Predictions of a model fitted to DFT for real and hypothetical materials (not first-principles results).

Compound	Space group	System	Functional	Remark	Trap level Et − Ev (+/0) [eV]
SnS	Pnma	F on S's site	ML-r²SCAN+rVV10 with HSE06 band edges	further charges may be stable	1.1
dimagnesium germanide (Mg2Ge)	No. 225	Fe atom occupying a Mg lattice site (Fe_Mg)	ML-r²SCAN with HSE06 band edges	further charges may be stable	0.1